# Machine-learning estimates for known or invented materials

ML-r2SCAN run on Zr-Mn-Sn compound Zr2Mn3Sn (space group #194) finished: plasma frequency = 1.79 eV
ML-r2SCAN run on calcium gadolinium yttrium boride (Ca4GdY3B16) (space group #164) finished: bulk modulus = 119 GPa
ML-r2SCAN+rVV10 run on CdIn4P4S (space group R3m), (11-20) surface finished: ionization energy = 5.52 eV
ML-r2SCAN run on interface between AuAl2 and AlGaAs2(001) finished: interface energy = 0.96 J/m²
ML-r2SCAN with HSE06's shift run on amorphous SiO2–Al2O3–MgO–B2O3 (78.9 mol% SiO2, 6.7 mol% Al2O3, 10 mol% MgO, 4.4 mol% B2O3) (remark: a learned potential made the glass; this method failed a lab check) finished: estimated Tauc gap = 7.01 eV
ML-HSE06 with spin–orbit coupling run on GaAs1−xPx (x = 0.4375)–Si1−xGex (x = 0.3125) heterointerface on a (001) GaAs substrate (remark: this method failed a lab check) finished: hole barrier from the first layer into the second = -0.20 eV
ML-r2SCAN with HSE06's shift run on amorphous SiO2–B2O3–P2O5 (73.4 mol% SiO2, 17.1 mol% B2O3, 9.5 mol% P2O5) (remark: a learned potential made the glass; this method failed a lab check) finished: estimated Tauc gap = 7.97 eV
ML-r2SCAN+rVV10 run on amorphous HfO2–ZrO2–Nb2O5 (71.7 mol% HfO2, 21.4 mol% ZrO2, 7 mol% Nb2O5) (remark: a learned potential made the glass) finished: density = 8.04 g/cm³
ML-r2SCAN+rVV10 with HSE06 band edges run on Bi2O3(010) (bismite structure)/Ni(001) interface finished: electron barrier = 1.26 eV
ML-r2SCAN run on Zr-Cu-Pt compound ZrCu2Pt (space group #123), (100) surface finished: work function = 4.35 eV
ML-HSE06 with spin–orbit coupling run on Ge/Al0.625Ga0.375As0.75P0.25 on InP0.1875Sb0.8125(001) (remark: this method failed a lab check) finished: hole barrier from the first layer into the second = 0.74 eV
ML-r2SCAN+rVV10 run on SnO2(110) (rutile structure)/Sr(001) interface (remark: this method failed a lab check) finished: work of separation = 2.66 J/m²
ML-r2SCAN+rVV10, without spin-orbit coupling, averaged at 300 K run on potassium sodium mercury bromide (KNaHg2Br6) (space group #148) finished: mean hole mass = 3.9 mₑ
ML-r2SCAN+rVV10 run on rubidium rhodium cerium selenide (Rb2Rh2CeSe6) (space group #12) finished: hole mass = 2.46 m_e
ML-r2SCAN+rVV10 run on CdCaP4Se4 (space group #115) finished: hole mass = 1.33 m_e
ML-r2SCAN+rVV10 run on Sr(BH3)2Cl2 (space group C2/m) finished: estimated band gap = 6.06 eV